According to ML-r²SCAN, a crystalline Mg3Mo/Al2O3 gate stack (remark: a learned potential made the glass; this method failed a lab check) has an effective work function of 3.45 eV. According to ML-r²SCAN+rVV10, Se0.73S0.18P0.09 glass (remark: a learned potential made the glass) has a tensile modulus of 11.5 GPa. At the ML-r²SCAN level, CsF10Y3 (Fm-3m, cubic) shows a shear modulus of 42.1 GPa. At the ML-r²SCAN level, a (111)-oriented CoMoPt5V8 surface (Cm, monoclinic) shows a work function of 4.22 eV. According to ML-r²SCAN, AuLi2Sb (F-43m, cubic) has a shear modulus of 23.5 GPa. According to ML-r²SCAN+rVV10 with HSE06 band edges, the Pt3Sn(111)/ilmenite-type ZnTiO3(0001) interface has an n-type Schottky barrier height of 2.33 eV. According to ML-r²SCAN+rVV10, Ta0.47Ti0.4Si0.1Ba0.03O2.21 glass (remark: a learned potential made the glass) has a formation energy of -3.13 eV atom⁻¹. At the ML-HSE06 with spin–orbit coupling level, Ge1−xSnx (x = 0.0625)/AlAs1−xPx (x = 0.75) on a (001) Si substrate (remark: this method failed a lab check) shows a conduction band offset Ec(second layer) − Ec(first layer) of -0.35 eV. According to ML-r²SCAN, Al and Ba on each other's sites in Ba2Au7Al (P-4m2) (charge: 0) has an antisite pair formation energy (nearby sites) of 1.90 eV. At the ML-r²SCAN level, a largely disordered LuTi/ZrO2 gate stack (remark: a learned potential made the glass; this method failed a lab check) shows an effective work function of 3.51 eV. At the ML-HSE06 with spin–orbit coupling level, GaAs1−xSbx (x = 0.4375)/GaAs1−xPx (x = 0.0625) on a (001) InP substrate (remark: this method failed a lab check) shows a valence band offset Ev(first layer) − Ev(second layer) of 0.19 eV. According to ML-r²SCAN+rVV10, ClGd3Mg2O6 (Pnma, orthorhombic) has an electron effective mass m* of 2.76 m₀. According to ML-r²SCAN+rVV10 with HSE06 band edges, Fd-3m LaNi2(100) on P312 SrGeTeO6(0001) (remark: this method failed a lab check) has an n-type Schottky barrier height of 0.18 eV. According to ML-r²SCAN, Al7Cu16Tm6 (Fm-3m, cubic) (remark: 4f levels left out) has an estimated band-gap energy of 0.00 eV. At the ML model of the study of adsorption in HSE06+D4 (starting from r²SCAN's structures) level, a (10-1)-oriented Be4LiMg3P13Si6 surface (P1, triclinic) shows an E_ads of CO (HSE06+D4) of -0.92 eV. According to ML-r²SCAN+rVV10, Zn0.46Sn0.4Y0.14O1.47 glass (remark: a learned potential made the glass) has a formation energy of -1.98 eV atom⁻¹. At the ML-r²SCAN+rVV10 with HSE06 band edges level, the point defect N_{O} in As2MgO4 (P21/c, monoclinic) (remark: further charges may be stable) shows a (0/1-) thermodynamic transition level above the valence band edge of 1.81 eV. According to ML-HSE06, the point defect F_{Se} in Mg2P2Se6 (R-3, rhombohedral) (remark: further charges may be stable) has a (0/1-) thermodynamic transition level above the valence band edge of 0.87 eV. According to ML-r²SCAN+rVV10, a neutral Te vacancy in ZnAlSbTe (R3m) (Te-rich) has an E_f of 3.57 eV. At the ML-DD-RSH-CAM level, the point defect H_{N} in Br3FeH4N (P1, triclinic) (remark: further charges may be stable) shows a (1+/0) thermodynamic transition level above the valence band edge of 2.04 eV. According to ML-r²SCAN, AuHS2 (P-1, triclinic) has a formation enthalpy of -0.07 eV atom⁻¹. At the ML-RPBE level, the (10-1) surface of BaZn2BiPd2S2 (P1) shows a H adsorption energy (RPBE) of 0.26 eV. According to ML-HSE06, CeO48Sn16TcTi6 (C2/m, monoclinic) has an estimated band-gap energy of 2.49 eV. According to ML-PBE0, Sr2TiGeO6 (Fm-3m) has a static k value of 35.2. At the ML model of a dielectric-dependent hybrid with spin–orbit coupling level, KTaxNb1−xO3 (x = 0.5)/LaGaxSc1−xO3 (x = 0.25) on a (001) SrTiO3 substrate (remark: this method failed a lab check) shows a conduction band offset Ec(second layer) − Ec(first layer) of 3.28 eV. At the ML model of the study of a defect (r²SCAN, against HSE06's band edges) level, the point defect Mn_{Sc} in O6Sc3Tb (P21/m, monoclinic) (remark: further charges may be stable) shows a defect formation energy (DFE) with EF at the center of the band gap, under defect-favoring growth conditions of 0.24 eV. At the ML-r²SCAN+rVV10 level, a Pnnm OsP2(101)/I4/mmm SrO2(001) junction (remark: this method failed a lab check) shows an ideal work of separation (W_sep) of 1.67 J/m^2. At the ML-r²SCAN level, AcB3O9Ra3 (R-3, rhombohedral) shows an electron effective mass m* of 0.48 m₀. At the ML-r²SCAN level, 3C-SiC(100) with a CrP2 overlayer shows an interface energy per unit area of 1.97 J/m^2. According to ML-r²SCAN, Ti0.54Nb0.33Y0.13O2.1 glass (remark: a learned potential made the glass) has a static dielectric constant ε0 of 27.4. According to ML-r²SCAN+rVV10, Ca15Sb8Sr5 (Cm, monoclinic) has an estimated band-gap energy of 0.00 eV. At the ML-r²SCAN level, SrPdF6 (R-3m) shows an electron effective mass m* of 2.21 m₀.